Surrogate-model predictions

At the ML-r²SCAN+rVV10 level, Ir(100)/SrTa2O6(100) (remark: this method failed a lab check: work of separation) shows a W_sep of 1.21 J/m^2.